Estimates for ideal, clean interfaces

Compound; Functional; Remark; Result
Fd-3m C(110) grown on I-42m Cu2CdSiTe4(110); ML-r2SCAN+rVV10; -; work of separation (WoS) 1.69 J/m²
Sc(0001) on La2O3(0001) (A-type sesquioxide structure); ML-r2SCAN+rVV10; this method failed a lab check: a work of adhesion's change between two substrates; interfacial cleavage energy 1.8 J/m²
P-62m Pd2Si(0001) grown on P-3m1 Sb2Te(0001); ML-r2SCAN+rVV10; -; work of separation (WoS) 1.28 J/m²
Pm-3m YPt3(110) on R-3m KHoS2(10-14); ML-r2SCAN+rVV10; this method failed a lab check: work of separation; work of separation (WoS) 1.85 J/m²
Immm Nb3B4(001) grown on Fm-3m SrS(100); ML-r2SCAN+rVV10; this method failed a lab check: work of separation; work of separation (WoS) 0.98 J/m²
Im-3m Ta(110) on P63mc CdS(0001)A; ML-r2SCAN+rVV10; this method failed a lab check: work of separation; work of separation (WoS) 3 J/m²
Fm-3m LiF(100) on P63mc InN(11-20); ML-r2SCAN+rVV10; -; work of separation (WoS) 0.48 J/m²
I41/amd Mo2N(001) grown on Pnma LaYO3(001); ML-r2SCAN+rVV10; this method failed a lab check: work of separation; work of separation (WoS) 1.59 J/m²
Pm-3m YMg(100) grown on P63/mmc Li3As(10-11); ML-r2SCAN+rVV10; this method failed a lab check: work of separation; work of separation (WoS) 1.3 J/m²
P-3m1 Ag2F(01-11) on P63/mmc Pm(0001); ML-r2SCAN+rVV10; -; work of separation (WoS) 2.87 J/m²
I41md NbAs(103) on C2/m TaSb2(10-1); ML-r2SCAN+rVV10; -; work of separation (WoS) 0.95 J/m²
I-43m Pd16S7(110) grown on P-3m1 Ho2O2Se(01-11); ML-r2SCAN+rVV10; this method failed a lab check: work of separation; work of separation (WoS) 1.29 J/m²
Fm-3m LaS(100) grown on Pnnm CuSe2(010); ML-r2SCAN+rVV10; -; work of separation (WoS) 1.96 J/m²
Cmcm Nb2B3(010) grown on Pnma Co2Si(100); ML-r2SCAN+rVV10; -; work of separation (WoS) 5.73 J/m²
Pm-3m MgPd(110) grown on F-43m AlSb(110); ML-r2SCAN+rVV10; this method failed a lab check: work of separation; work of separation (WoS) 1.59 J/m²
Fm-3m TaN(100) on Pm-3m ScPt3(110); ML-r2SCAN+rVV10; -; work of separation (WoS) 3.52 J/m²
I-42d ZnSnAs2(110) grown on Pm-3m Ca3BiN(110); ML-r2SCAN+rVV10; -; work of separation (WoS) 0.99 J/m²
interface between CuPd(110) and NiGe(111); ML-r2SCAN+rVV10; this method has passed no lab check, and failed one on pairs that react; interfacial cleavage energy 3.33 J/m²
C2/m Ni3Sn4(100) on R-3m KTbS2(0001); ML-r2SCAN+rVV10; this method failed a lab check: work of separation; work of separation (WoS) 0.45 J/m²
I41/amd Sn(100) on Pm-3m LuPd(110); ML-r2SCAN+rVV10; -; work of separation (WoS) 2 J/m²
P63/mmc SrIn2P2(10-10) grown on F-43m CdS(110); ML-r2SCAN+rVV10; -; work of separation (WoS) 0.73 J/m²
Cmcm Hf3AlN(001) on Im-3m Cs(100); ML-r2SCAN+rVV10; -; work of separation (WoS) 0.66 J/m²
P21/c As2S3(010) grown on Pna21 BiInO3(100); ML-r2SCAN+rVV10; -; work of separation (WoS) 0.46 J/m²
Im-3m Li(100) on Pm-3m LuPd(100); ML-r2SCAN+rVV10; -; work of separation (WoS) 2.2 J/m²